Estimated by a model fitted to DFT

* Rh₂P (111) deposited on ZnSe (110): surrogate r²SCAN+rVV10 (remark: this method failed a lab check: work of separation) work per unit area to separate the interface into two free surfaces 0.93 J/m^2
* Al (111) deposited on hexagonal C (0001): surrogate r²SCAN+rVV10 work per unit area to separate the interface into two free surfaces 0.25 J/m^2